Estimates, from a fitted model

ML-estimated band gap E_g [eV]:
Rb2KBiBr6 (rubidium potassium bismuth bromide) is 2.65
Sn0.95Co0.05S2 (tin cobalt sulfide) is 2.01
Cd0.94Zn0.06Te (cadmium zinc telluride) is 1.54
Tm0.91Pr0.09PO4 is 8.31
CuC2S2O8 is 3.16
tetragonal Ga2GeS (I-42d) is 1.56
LaP2.88V0.12O9 is 5.17
Nb5Bi3NiO18 (niobium bismuth nickel oxide) is 2.73